Neither calculated nor measured, every value below is a machine-learned model's estimate of what the named method would find. Some random noise has been added.

For diamond cubic Si containing one tantalum atom in an interstitial position attached to the Ge2V complex (remark: all defects neutral), the interstitial-to-cluster binding energy at the ML-estimated HSE06 level of theory is 3.1 eV.
This section concerns the Nb<sub>i</sub>-Ta<sub>Si</sub> associate in zinc-blende SiGe (F-43m, chemically ordered alloy), whose binding energy E<sub>b</sub> (neutral pair from neutral constituents, energy released on pairing) in ML-estimated HSE06 is about 1.7 eV.
The ML-estimated HSE06 prediction for the binding energy (positive if they attract) (between neutral defects) of the Mn_i–Ag_Ge pair in diamond-cubic germanium (Fd-3m, cubic) is 1.82 eV.
For reference, the ML-estimated HSE06 interstitial-to-cluster binding energy for a single BV defect in Si-I after capturing the zirconium interstitial (remark: all defects neutral) is 4.5 eV.
Next is copper at an interstitial site added to a monovacancy with one Bi substituted in its first shell in diamond-cubic germanium (Fd-3m), where ML-estimated HSE06 puts the attachment energy (one extra neutral interstitial joining a neutral cluster, positive if bound) at about 2.7 eV.
The predicted Eb (neutral defects, > 0 is attractive) for Ag on Ge's site next to W on Si's site in zinc-blende SiGe (F-43m, an ordered alloy), using ML-estimated HSE06, is 0.8 eV.
Checked the ML-estimated HSE06 pairing energy for neutral pair from neutral constituents (positive if bound) for interstitial Hf next to substitutional Pt (Hf_i–Pt_Ge) in germanium (Ge) and got 1.72 eV.
With exchange and correlation described by ML-estimated HSE06, the interstitial-to-cluster binding energy for the defect in diamond-cubic Ge made by adding one boron atom in an interstitial position to a cluster of one S substituted next to a vacancy (remark: all defects neutral) is 4.2 eV.
